{"formula": "HfCu2Al3", "sg": "Cmmm", "xc": "ML-DFT-r2SCAN", "lowest plasmon [eV]": 16.7}
{"formula": "Sr2CoSeIn4", "sg": "Amm2, No. 38", "xc": "ML-DFT-r2SCAN", "lowest plasmon [eV]": 11.8}
{"formula": "HfMgCo7Os3N3", "sg": "R3m, No. 160", "xc": "ML-DFT-r2SCAN", "lowest plasmon [eV]": 17.4}
{"formula": "Mg6Pt5", "sg": "Immm, No. 71", "xc": "ML-DFT-r2SCAN", "lowest plasmon [eV]": 13.8}
{"formula": "Sc5ZrPt6", "sg": "Immm, No. 71", "xc": "ML-DFT-r2SCAN", "lowest plasmon [eV]": 11.7}
{"formula": "BaCa2LaRh", "sg": "P4/mmm, No. 123", "xc": "ML-DFT-r2SCAN", "lowest plasmon [eV]": 8.7}
{"formula": "MoMnAlC", "sg": "P-4m2, No. 115", "xc": "ML-DFT-r2SCAN", "lowest plasmon [eV]": 20.0}
{"formula": "WPtTi2P4", "sg": "P4/n", "xc": "ML-DFT-r2SCAN", "lowest plasmon [eV]": 20.9}
{"formula": "Pa3Mn7Zn14Sb8", "sg": "Cmcm, No. 63", "xc": "ML-DFT-r2SCAN", "lowest plasmon [eV]": 15.2}
{"formula": "GdScAs2", "sg": "P4/mmm, No. 123", "xc": "ML-DFT-r2SCAN", "lowest plasmon [eV]": 16.0}
{"formula": "Ca2NbAu4Ge3", "sg": "P-4m2", "xc": "ML-DFT-r2SCAN", "lowest plasmon [eV]": 13.3}
{"formula": "FeCr2Hf3Mo6", "sg": "Cccm", "xc": "ML-DFT-r2SCAN", "lowest plasmon [eV]": 12.1}
{"formula": "MgMn12Si10", "sg": "Cmcm", "xc": "ML-DFT-r2SCAN", "lowest plasmon [eV]": 20.5}
{"formula": "Mn2RhMg", "sg": "F-43m, No. 216", "xc": "ML-DFT-r2SCAN", "lowest plasmon [eV]": 13.4}
{"formula": "LaSi4P8", "sg": "R-3m, No. 166", "xc": "ML-r2SCAN+rVV10", "lowest plasmon [eV]": 17.0}
{"formula": "Y2AuGe2", "sg": "C2/m, No. 12", "xc": "ML-DFT-r2SCAN", "lowest plasmon [eV]": 14.5}
{"formula": "Ni2RuGa", "sg": "P4/mmm, No. 123", "xc": "ML-DFT-r2SCAN", "lowest plasmon [eV]": 17.7}
{"formula": "La12Rh6Cu", "sg": "Im-3, No. 204", "xc": "ML-DFT-r2SCAN", "lowest plasmon [eV]": 10.5}
{"formula": "Zr3B2TeRu5Rh", "sg": "P-4m2, No. 115", "xc": "ML-DFT-r2SCAN", "lowest plasmon [eV]": 17.1}
{"formula": "TiCuSi9Ni13Ir", "sg": "P1, No. 1", "xc": "ML-DFT-r2SCAN", "lowest plasmon [eV]": 20.5}
{"formula": "V3Ru5", "sg": "Cmmm, No. 65", "xc": "ML-DFT-r2SCAN", "lowest plasmon [eV]": 10.4}
{"formula": "Zn4In3", "sg": "Immm, No. 71", "xc": "ML-DFT-r2SCAN", "lowest plasmon [eV]": 11.6}
{"formula": "BaMg4Cu8", "sg": "I4/mmm, No. 139", "xc": "ML-DFT-r2SCAN", "lowest plasmon [eV]": 10.4}
{"formula": "PbGeP", "sg": "P4/nmm, No. 129", "xc": "ML-DFT-r2SCAN", "lowest plasmon [eV]": 15.2}
{"formula": "Ni2ScCo4Ge3", "sg": "P-4m2, No. 115", "xc": "ML-DFT-r2SCAN", "lowest plasmon [eV]": 17.9}
{"formula": "NbZn15", "sg": "P-6m2, No. 187", "xc": "ML-DFT-r2SCAN", "lowest plasmon [eV]": 13.2}
{"formula": "IrPdSn2", "sg": "Cmcm", "xc": "ML-DFT-r2SCAN", "lowest plasmon [eV]": 15.5}
{"formula": "Sr3Au9Pb2", "sg": "Immm, No. 71", "xc": "ML-DFT-r2SCAN", "lowest plasmon [eV]": 9.9}
{"formula": "Sc8CTe4Se3", "sg": "R-3m, No. 166", "xc": "ML-DFT-r2SCAN", "lowest plasmon [eV]": 17.8}
{"formula": "Ca2RuSi2", "sg": "C2/m, No. 12", "xc": "ML-DFT-r2SCAN", "lowest plasmon [eV]": 15.0}
{"formula": "CeIr3B", "sg": "Cm, No. 8", "xc": "ML-DFT-r2SCAN", "lowest plasmon [eV]": 15.6}
{"formula": "SrAuSnGe2", "sg": "I4mm", "xc": "ML-DFT-r2SCAN", "lowest plasmon [eV]": 12.8}